{"formula": "La6Zr4C8Bi", "sg": "P2/m", "xc": "ML-DFT-r2SCAN", "E_f [eV per atom]": -0.58}